Estimates for ideal, clean interfaces

When cubic ScAl3(110) on top of rhombohedral Bi4Se3(0001) is calculated with ML-estimated r2SCAN+rVV10, the ideal work of separation (W_sep) is 1.2 J/m².
We ran ML-estimated r2SCAN+rVV10 on Pm-3m MgPd(110) on Pmn21 WTe2(001) and found that its ideal work of separation (W_sep) is 0.94 J/m².
When tetragonal Nb5Si3(110) on top of orthorhombic CrB(010) is calculated with ML-estimated r2SCAN+rVV10, the ideal work of separation (W_sep) is 4.42 J/m².
We ran ML-estimated r2SCAN+rVV10 on cubic Ca(111) on top of cubic BeS(100) (remark: this method failed a lab check: work of separation) and found that its ideal work of separation (W_sep) is 1.37 J/m².
We ran ML-estimated r2SCAN+rVV10 on hexagonal Ru(10-10) on top of tetragonal BaTiO3(110) (remark: this method failed a lab check: work of separation) and found that its ideal work of separation (W_sep) is 1.67 J/m².
We ran ML-estimated r2SCAN+rVV10 on SrHfO3(001) (orthorhombic perovskite structure) covered by Al3Sc(111) (remark: this method failed a lab check: a work of adhesion's change between two substrates) and found that its separation work is 1.3 J/m².
We ran ML-estimated r2SCAN+rVV10 on tetragonal ZrAl3(001) on top of bcc V(100) and found that its ideal work of separation (W_sep) is 3.73 J/m².
When hexagonal AuSn(0001) on top of orthorhombic Cu3Sn(021) is calculated with ML-estimated r2SCAN+rVV10, the ideal work of separation (W_sep) is 2.03 J/m².
When tetragonal KAgO(101) on top of α-SnWO4(010) is calculated with ML-estimated r2SCAN+rVV10, the ideal work of separation (W_sep) is 0.84 J/m².
When hexagonal SrPd5(0001) on top of rhombohedral RhF3(0001) is calculated with ML-estimated r2SCAN+rVV10 (remark: this method failed a lab check: work of separation), the ideal work of separation (W_sep) is 2.6 J/m².
When NaF(001) (rock salt structure) covered by Co(0001) is calculated with ML-estimated r2SCAN+rVV10 (remark: this method failed a lab check: a work of adhesion's change between two substrates), the separation work is 0.38 J/m².
We ran ML-estimated r2SCAN+rVV10 on fcc Pd(100) on top of rock-salt LuN(100) (remark: this method failed a lab check: work of separation) and found that its ideal work of separation (W_sep) is 2.49 J/m².
When hcp Os(0001) on top of orthorhombic AuSn4(010) is calculated with ML-estimated r2SCAN+rVV10, the ideal work of separation (W_sep) is 2.73 J/m².
We ran ML-estimated r2SCAN+rVV10 on monoclinic Pt3Si(110) on top of orthorhombic SrCaSi(001) (remark: this method failed a lab check: work of separation) and found that its ideal work of separation (W_sep) is 2.59 J/m².
We ran ML-estimated r2SCAN+rVV10 on tetragonal Ti4O5(100) on top of WC-type MoP(10-10) and found that its ideal work of separation (W_sep) is 2.69 J/m².
When cubic MgAu(111) on top of tetragonal TaAs(103) is calculated with ML-estimated r2SCAN+rVV10, the ideal work of separation (W_sep) is 1.56 J/m².
We ran ML-estimated r2SCAN+rVV10 on I-42m Cu2CdGeSe4(001) on I4/mmm SnF4(001) and found that its ideal work of separation (W_sep) is 0.32 J/m².
When Pm-3m Ba3SnO(110) on Fd-3m LaMg2(110) is calculated with ML-estimated r2SCAN+rVV10, the ideal work of separation (W_sep) is 0.84 J/m².
We ran ML-estimated r2SCAN+rVV10 on P42/nmc ZrO2(100) on P-3m1 La2O2S(0001) and found that its ideal work of separation (W_sep) is 1.82 J/m².
When Ta3N5(110) (pseudobrookite structure) covered by CuZn(110) is calculated with ML-estimated r2SCAN+rVV10 (remark: this method failed its lab check), the separation work is 1.19 J/m².
When P4/mmm MnAl(001) on Fm-3m Co2MnAl(100) is calculated with ML-estimated r2SCAN+rVV10, the ideal work of separation (W_sep) is 5.44 J/m².
When Pnnm PtGe2(010) on Fm-3m RbI(100) is calculated with ML-estimated r2SCAN+rVV10 (remark: this method failed a lab check: work of separation), the ideal work of separation (W_sep) is 0.3 J/m².
We ran ML-estimated r2SCAN+rVV10 on hexagonal WN(0001) on top of rhombohedral YI3(0001) (remark: this method failed a lab check: work of separation) and found that its ideal work of separation (W_sep) is 0.54 J/m².
We ran ML-estimated r2SCAN+rVV10 on cubic ScPdSb(110) on top of cubic SrN2O6(110) and found that its ideal work of separation (W_sep) is 0.83 J/m².